Surrogate-model predictions

compound; space group; system; theory; remark; result
wurtzite GaN; P63mc; Cd on Ga's site next to Ta on Ga's site; ML-estimated HSE06; shallow levels aren't counted; donor level (+1/0) above Ev 2.94 eV
baddeleyite (ZrO2); -; Sr_{Zr}-Ta_{Zr} associate; ML-estimated HSE06; shallow levels aren't counted; double acceptor level (-1/-2) above Ev 4.95 eV
HfO2; Pca21; Sr on Hf's site next to interstitial Be; ML-predicted HSE06; shallow levels aren't counted; transition level (+2/0) above Ev 0.83 eV
theta-Al2O3; C2/m; Cl_{O}-Li_{Al} associate; estimated HSE06; shallow levels aren't counted; double donor level (+2/+1) above Ev 0.28 eV
diamond cubic Si; Fd-3m; N_{Si}-Na_{i} associate; estimated HSE06; shallow levels aren't counted; donor level (+1/0) above Ev 0.07 eV
cubic Y2O3; -; Va_{O}-Fe_{i} associate; surrogate HSE06; shallow levels aren't counted; donor level (+1/0) above Ev 4.22 eV
wurtzite AlN; P63mc; Mn on Al's site next to interstitial H; estimated HSE06; shallow levels aren't counted; donor level (+1/0) above Ev 1.53 eV
alpha-quartz SiO2; P3221; C on O's site next to I on O's site; ML-HSE06; shallow levels aren't counted; donor level (+1/0) above Ev 3.79 eV
wurtzite ZnO; P6_3mc; I_{O}-Mo_{Zn} associate; estimated HSE06; shallow levels aren't counted; transition level (+4/+3) above Ev 0.45 eV
zinc-blende GaAs; -; Be_{Ga}-W_{Ga} associate; surrogate HSE06; shallow levels aren't counted; double donor level (+2/+1) above Ev 0.4 eV
3C-SiC; -; N_{C}-F_{i} associate; estimated HSE06; shallow levels aren't counted; transition level (+2/0) above Ev 0.28 eV
2H-MoS2; P6_3/mmc; Te_{S}-Zn_{Mo} associate; surrogate HSE06; shallow levels aren't counted; triple acceptor level (-2/-3) above Ev 1.13 eV
hexagonal BN; -; Hf_{B}-Ta_{B} associate; ML-predicted HSE06; shallow levels aren't counted; acceptor level (0/-1) above Ev 4.29 eV
beta-Ga2O3; C2/m; Ta on Ga's site next to a vacancy of Ga; surrogate HSE06; shallow levels aren't counted; acceptor level (0/-1) above Ev 1.51 eV
β-Si3N4; -; B_{Si}-Na_{Si} associate; estimated HSE06; shallow levels aren't counted; triple acceptor level (-2/-3) above Ev 2.63 eV
rock-salt MgO; -; Hf_{Mg}-Ti_{Mg} associate; ML-HSE06; shallow levels aren't counted; transition level (+4/+3) above Ev 2.13 eV